{"formula": "SrAu₂O₄(110)/SiC₂N₄(100)", "xc": "ML-r2SCAN+rVV10", "remark": "this method failed a lab check", "work of separation [J/m²]": 1.54}
{"formula": "LiI(110)/cubic ZrO₂(111)", "xc": "ML-r2SCAN+rVV10", "remark": "this method failed a lab check", "work of separation [J/m²]": 0.49}
{"formula": "Sm₂O₂S(0001)/Ba₂ZnAs₂(110), lattice match 2", "xc": "ML-r2SCAN+rVV10", "remark": "this method failed a lab check", "work of separation [J/m²]": 0.47}
{"formula": "P-1 Fe3Al2Si3(001) on F-43m BeSe(110)", "xc": "ML-r2SCAN+rVV10", "remark": "this method failed a lab check", "work of separation [J/m²]": 1.11}
{"formula": "As₂Se₃(010)/cubic ZnS(100)", "xc": "ML-r2SCAN+rVV10", "remark": "this method failed a lab check", "work of separation [J/m²]": 0.38}
{"formula": "MgBe₂N₂(101̄1)/Ge(110), lattice match 2", "xc": "ML-r2SCAN+rVV10", "remark": "this method failed a lab check", "work of separation [J/m²]": 0.43}
{"formula": "ZrH₂(101)/TaC(100)", "xc": "ML-r2SCAN+rVV10", "remark": "this method failed a lab check", "work of separation [J/m²]": 2.42}
{"formula": "MgPd(110)/ZnAl₂S₄(111)", "xc": "ML-r2SCAN+rVV10", "remark": "this method failed a lab check", "work of separation [J/m²]": 1.48}
{"formula": "CuCl(110)/RuSb₂(101)", "xc": "ML-r2SCAN+rVV10", "remark": "this method failed a lab check", "work of separation [J/m²]": 0.78}
{"formula": "ZrCoBi(110)/Bi₄Si₃O₁₂(100)", "xc": "ML-r2SCAN+rVV10", "remark": "this method failed a lab check", "work of separation [J/m²]": 1.58}
{"formula": "SiO₂(001) [P4₁2₁2]/CuS(0001)", "xc": "ML-r2SCAN+rVV10", "remark": "this method failed a lab check", "work of separation [J/m²]": 1.42}
{"formula": "Au(111)/GaSb(110)", "xc": "ML-r2SCAN+rVV10", "remark": "this method failed a lab check", "work of separation [J/m²]": 1.30}
{"formula": "ScTaO₄(010)/InGaZnO₄(112̄0)", "xc": "ML-r2SCAN+rVV10", "remark": "this method failed a lab check", "work of separation [J/m²]": 1.31}
{"formula": "Mg₂GeO₄(110)/HfSe₃(001)", "xc": "ML-r2SCAN+rVV10", "remark": "this method failed a lab check", "work of separation [J/m²]": 0.31}
{"formula": "Pd₃Sn(111)/Na(100)", "xc": "ML-r2SCAN+rVV10", "remark": "this method failed a lab check", "work of separation [J/m²]": 1.37}
{"formula": "R-3m PtCoO2(0001) on P6/mmm YGa2(10-11), fit 2", "xc": "ML-r2SCAN+rVV10", "remark": "this method failed a lab check", "work of separation [J/m²]": 5.20}
{"formula": "Fm-3m VN(100) on P4/mmm MnIr(110)", "xc": "ML-r2SCAN+rVV10", "remark": "this method failed a lab check", "work of separation [J/m²]": 2.87}
{"formula": "tetragonal MoO₂(101)/CuInSe₂(101)", "xc": "ML-r2SCAN+rVV10", "remark": "this method failed a lab check", "work of separation [J/m²]": 0.93}
{"formula": "P-3m1 La2O2Se(01-11) on Fd-3m Si(110), fit 2", "xc": "ML-r2SCAN+rVV10", "remark": "this method failed a lab check", "work of separation [J/m²]": 1.13}
{"formula": "Co₂Si(101)/B₂O₃(101̄1), lattice match 2", "xc": "ML-r2SCAN+rVV10", "remark": "this method failed a lab check", "work of separation [J/m²]": 0.66}
{"formula": "Re(101̄0)/GeSe(001)", "xc": "ML-r2SCAN+rVV10", "remark": "this method failed a lab check", "work of separation [J/m²]": 2.45}
{"formula": "Mo₂N(001)/HfRu(100)", "xc": "ML-r2SCAN+rVV10", "remark": "this method failed a lab check", "work of separation [J/m²]": 4.62}
{"formula": "Pd₃Te₂(010)/trigonal La₂O₃(0001)", "xc": "ML-r2SCAN+rVV10", "remark": "this method failed a lab check", "work of separation [J/m²]": 0.85}
{"formula": "MgCl₂(0001)/AlInN₂(010) [wurtzite (10-10)]", "xc": "ML-r2SCAN+rVV10", "remark": "this method failed a lab check", "work of separation [J/m²]": 0.29}